Surrogate-model predictions

Within ML-predicted r2SCAN+rVV10, LuTaO4 (11-1) covered by ZrNi3 (10-10) (remark: this method failed a lab check: work of separation) is found to have a work of separation per unit area of 1.38 J/m2. Pm-3n V3Si(110) on Pmmn RuB2(110) was studied in ML-predicted r2SCAN+rVV10, where its work of separation per unit area equals 4.76 J/m2.